Estimates, from a fitted model

# ML-estimated melting point [K]; ML-estimated total thermal conductivity [W m⁻¹ K⁻¹]; ML-estimated formation enthalpy [eV/atom]
CdEuSiS4: 1300 1.4 -1.4
In3Ho5: 1600 4.1 -0.53
Cu0.18Zr0.7Hf0.3Se2: 1600 1.1 -1.4
Mn2NiCl6: 930 2.4 -1.4
Al2SrSiSe6: 1200 0.75 -1.2
EuSi (europium monosilicide): 1600 4.7 -0.72
ScAs2: 1400 12 -0.9
BaSb: 1500 1.4 -1.1
LuTi2Si4Fe2: 1900 4.1 -0.71
Al5H7S: 690 12 -0.17
LaAg2: 1200 22 -0.27
WSc2Tm2O8: 2200 2.3 -3.5
InK: 790 1.3 -0.22
Ni2AlYb: 1400 28 -0.50
orthorhombic CoMn7 [Immm]: 1400 11 -0.08
cubic Ba0.6Sr0.4F2 [Fm-3m]: 1600 3.4 -4.2
ZnTl: 460 44 0.04
MoRu3: 2300 38 -0.06
Ag5Sb3WO10: 940 0.57 -1.1
PrCs3Br6: 1000 0.46 -2.2
SnAg: 630 55 -0.01
Ag2HgSnS4: 1100 0.72 -0.30
Ni4Mn3: 1500 40 -0.16
Sb8Te9O3: 790 0.8 -0.39
Ga3DyBr12: 510 0.63 -1.3
Ce3Si5: 1800 6.6 -0.74
ordered Cs0.5Li0.5Br: 780 0.60 -2.0
Rh5Si4: 1700 17 -0.77
ClO (chlorine monoxide): 160 2.3 -0.15
orthorhombic Yb7CsS11 [Cmce]: 1800 1.4 -2.1
Mg6S: 1000 43 -0.38
AsNi2: 1300 14 -0.29